1. monoclinic bismuth magnesium titanium oxide (Bi2MgTiO6) in P21/c: ML-r²SCAN+rVV10 effective mass of electrons 0.98 m0
2. triclinic hafnium tantalum oxide (HfTa2O7) in P-1: ML-r²SCAN+rVV10 effective mass of electrons 1.22 m0
3. monoclinic VSb2O5 in C2/c: ML-r²SCAN+U effective mass of electrons 2.12 m0
4. Na3CaF7 in R3c: ML-r2SCAN effective mass of electrons 12.3 m0